MgTiO3 (space group P1) | ML-DFT (r2SCAN) | ε(0) 19.3
lutetium gallium mercury oxide LuGa4HgO8 (space group P2/c, #13) | ML-r2SCANh | ε(0) 12.6
KTlO2 (space group P63/mmc) | ML-r2SCANh | ε(0) 12.9
silver gold fluoride AgAuF6 (space group P312, #149) | ML-PBEsol+U | ε(0) 12.7
Li2FeVO4 (space group P42/m) | ML-r2SCAN+U and HSE06 | ε(0) 20.5
InSbSe (space group Pm) | ML-r2SCAN and r2SCAN+rVV10 | ε(0) 10.1
calcium indium arsenide Ca3InAs3 (space group Pnma, #62) | ML-DFT (r2SCAN) | ε(0) 19.1
La8Zr3Si4O26 (space group I4/mcm) | ML-DFT (r2SCAN) | ε(0) 20.0
C24H34O2S2 (space group P-1, #2) | ML-r2SCAN and r2SCAN+rVV10 | ε(0) 3.67
YAuRu2O6 (space group P1) | ML-r2SCAN+U and HSE06 | ε(0) 17.4
K2Zn3Te4 (space group P1) | ML-r2SCAN+rVV10 | ε(0) 10.3
zirconium titanium oxide Zr2TiO6 (space group P4_2/mnm, #136) | ML-hybrid DFT (HSE06) | ε(0) 72
gadolinium thulium bismuth oxide GdTmBi2O6 (space group P-6m2, #187) | ML-DFT (r2SCAN) | ε(0) 25.7
ScNb(BO3)2 (space group R-3, #148) | ML-r2SCANh | ε(0) 11.8
potassium barium aluminum telluride KBa2AlTe4 (space group P1, #1) | ML-DFT (r2SCAN) | ε(0) 12.1
Cu6B10Se9S9 (space group R3, #146) | ML-r2SCANh | ε(0) 7.6